A fitted model's guesses.

[ML-r²SCAN+rVV10 shifted to the HSE06 gap] C16H22N2 (P-1): onset of direct absorption at 10 per μm = 4.9 eV
[ML-r²SCAN shifted to the HSE06 gap] radium nickel neptunium oxide (Ra2NiNp3O12) (R-3m): onset of direct absorption at 10 per μm = 4.1 eV
[ML-r²SCAN+U shifted to the HSE06 gap] HfTi4V6O16 (R-3m): onset of direct absorption at 10 per μm = 1.8 eV
[ML-r²SCAN shifted to the HSE06 gap] AmTaO4 (P2/c): onset of direct absorption at 10 per μm = 4.2 eV